Q: What does ML-r²SCAN+rVV10 give for Te$_{60}$S$_{24}$Ga$_{16}$ glass (remark: a learned potential made the glass)?
A: The density (d) is 5.00 g cm⁻³.

Task: estimate the ML-r²SCAN+rVV10 result for ZnO-SiO$_2$-Al$_2$O$_3$-SnO$_2$ glass (32.2 mol% SiO$_2$, 14.9 mol% Al$_2$O$_3$ and 6.9 mol% SnO$_2$, balance ZnO) (remark: a learned potential made the glass).
Answer: density (d) 3.93 g cm⁻³

Task: estimate the ML-r²SCAN+rVV10 result for amorphous As36Al15Te49 (remark: a learned potential made the glass).
Answer: density (d) 5.04 g cm⁻³

Task: estimate the ML-r²SCAN+rVV10 result for HfO$_2$/Al$_2$O$_3$-doped ZrO$_2$ glass (16 mol% HfO$_2$ and 6.4 mol% Al$_2$O$_3$) (remark: a learned potential made the glass).
Answer: density (d) 5.93 g cm⁻³

Task: estimate the ML-r2SCAN result for Fe$_{84}$B$_9$Ta$_7$ glass (remark: a learned potential made the glass).
Answer: density (d) 8.54 g cm⁻³

Task: estimate the ML-r²SCAN+rVV10 result for amorphous Si61Al39 oxynitride with 44% N (remark: a learned potential made the glass).
Answer: density (d) 2.90 g cm⁻³

Q: What does ML-r²SCAN+rVV10 give for Ga$_{40}$Te$_{34}$Sb$_{26}$ glass (remark: a learned potential made the glass)?
A: The density (d) is 5.62 g cm⁻³.

Q: What does ML-r²SCAN+rVV10 give for ZnO-HfO$_2$-P$_2$O$_5$-Li$_2$O glass (20.2 mol% HfO$_2$, 9 mol% P$_2$O$_5$ and 3.4 mol% Li$_2$O, balance ZnO) (remark: a learned potential made the glass)?
A: The density (d) is 5.72 g cm⁻³.

Task: estimate the ML-r²SCAN+rVV10 result for SrO-HfO$_2$ glass (41 mol% HfO$_2$, balance SrO) (remark: a learned potential made the glass).
Answer: density (d) 6.30 g cm⁻³

Q: What does ML-r²SCAN+rVV10 give for Si$_{52}$Te$_{48}$ glass (remark: a learned potential made the glass)?
A: The density (d) is 4.03 g cm⁻³.

Q: What does ML-r²SCAN+rVV10 give for Hf$_{0.65}$Si$_{0.14}$Mg$_{0.11}$Al$_{0.1}$O$_{0.44}$N$_{0.93}$ glass (remark: a learned potential made the glass)?
A: The density (d) is 8.14 g cm⁻³.

Task: estimate the ML-r²SCAN+rVV10 result for SiO$_2$-SrO-BaO glass (29 mol% SrO and 7 mol% BaO, balance SiO$_2$) (remark: a learned potential made the glass).
Answer: density (d) 3.33 g cm⁻³

Task: estimate the ML-r²SCAN+rVV10 result for amorphous Si28Al26Ta24Y22 oxide (remark: a learned potential made the glass).
Answer: density (d) 4.77 g cm⁻³

Q: What does ML-r²SCAN+rVV10 give for Ge$_{42}$S$_{41}$Ga$_{17}$ glass (remark: a learned potential made the glass)?
A: The density (d) is 4.04 g cm⁻³.

Task: estimate the ML-r²SCAN+rVV10 result for Ge$_{48}$Te$_{39}$In$_{13}$ glass (remark: a learned potential made the glass).
Answer: density (d) 5.64 g cm⁻³

Task: estimate the ML-r²SCAN+rVV10 result for Al$_2$O$_3$-HfO$_2$-TiO$_2$ glass (31.9 mol% HfO$_2$ and 29.2 mol% TiO$_2$, balance Al$_2$O$_3$) (remark: a learned potential made the glass).
Answer: density (d) 5.14 g cm⁻³

Q: What does ML-r2SCAN give for Co$_{45}$Fe$_{37}$P$_{18}$ glass (remark: a learned potential made the glass)?
A: The density (d) is 7.72 g cm⁻³.

Q: What does ML-r²SCAN+rVV10 give for Ta$_2$O$_5$-TeO$_2$-ZrO$_2$ glass (33.8 mol% TeO$_2$ and 31.1 mol% ZrO$_2$, balance Ta$_2$O$_5$) (remark: a learned potential made the glass)?
A: The density (d) is 6.60 g cm⁻³.

Task: estimate the ML-r²SCAN+rVV10 result for Ge$_{93}$Ga$_7$ glass (remark: a learned potential made the glass).
Answer: density (d) 5.38 g cm⁻³

Q: What does ML-r2SCAN give for Zr$_{80}$P$_{12}$Ni$_8$ glass (remark: a learned potential made the glass)?
A: The density (d) is 6.50 g cm⁻³.

Q: What does ML-r2SCAN give for Co$_{51}$Fe$_{42}$Nb$_7$ glass (remark: a learned potential made the glass)?
A: The density (d) is 8.36 g cm⁻³.

Q: What does ML-r²SCAN+rVV10 give for Ga$_{0.5}$Zn$_{0.42}$In$_{0.08}$O$_{1.29}$ glass (remark: a learned potential made the glass)?
A: The density (d) is 5.46 g cm⁻³.

Q: What does ML-r²SCAN+rVV10 give for Al$_2$O$_3$/P$_2$O$_5$-doped SiO$_2$ glass (3.2 mol% Al$_2$O$_3$ and 2.6 mol% P$_2$O$_5$) (remark: a learned potential made the glass)?
A: The density (d) is 2.25 g cm⁻³.

Q: What does ML-r2SCAN give for Ti$_{76}$B$_{19}$Ni$_5$ glass (remark: a learned potential made the glass)?
A: The density (d) is 4.72 g cm⁻³.